Estimates for ideal, clean interfaces

crystal, functional, remark, result
P-3m1 La2O2S(0001) on F-43m GaAs(111)A, ML-predicted r2SCAN+rVV10, -, work of separation (WoS) 1.2 J m⁻²
hexagonal Pd2Si(11-21)/rhombohedral Sr3P2O8(0001) stack, ML-predicted r2SCAN+rVV10, this method failed a lab check: work of separation, work of separation (WoS) 0.74 J m⁻²
P-6m2 NbN(10-12) on P42/mnm MnO2(100), ML-predicted r2SCAN+rVV10, this method failed a lab check: work of separation, work of separation (WoS) 3.89 J m⁻²
orthorhombic RuGa2(001)/tetragonal AlInAs2(100) [zincblende (110)] stack, ML-predicted r2SCAN+rVV10, -, work of separation (WoS) 1.75 J m⁻²
interface between Cr(110) and InTaO4(010), ML-predicted r2SCAN+rVV10, this method failed a lab check: a work of adhesion's change between two substrates, interfacial cleavage energy 2.36 J m⁻²
hexagonal Pd2Si(11-21)/cubic LuMg(110) stack, ML-predicted r2SCAN+rVV10, -, work of separation (WoS) 3.12 J m⁻²
Pm-3m LaPd3(111) on Ccce AuSn4(001), ML-predicted r2SCAN+rVV10, -, work of separation (WoS) 2.19 J m⁻²
interface between Hf(0001) and BaO-terminated BaSnO3(001), ML-predicted r2SCAN+rVV10, this method failed a lab check: a work of adhesion's change between two substrates, interfacial cleavage energy 1.38 J m⁻²
I-43d Cu15Si4(110) on Fd-3m YPt2(110), ML-predicted r2SCAN+rVV10, -, work of separation (WoS) 3.25 J m⁻²
cubic FeNi3(111)/CsCl-type TbZn(110) stack, ML-predicted r2SCAN+rVV10, -, work of separation (WoS) 3.39 J m⁻²
Pt(001) on Ta-ended TaN(10−12) (tungsten carbide structure), ML-predicted r2SCAN+rVV10, "this method has passed no lab check, and failed one on pairs that react", interfacial cleavage energy 5.9 J m⁻²
I41/amd Sn(101) on P63/mmc Ti3Al(0001), ML-predicted r2SCAN+rVV10, -, work of separation (WoS) 2.78 J m⁻²